Predictions of a model fitted to DFT for known or invented materials (not first-principles results)

Crystal; Symmetry; Functional; Estimated band gap [eV]
rhombohedral CuAl31O48 (copper aluminum oxide); R3; ML-HSE; 2.85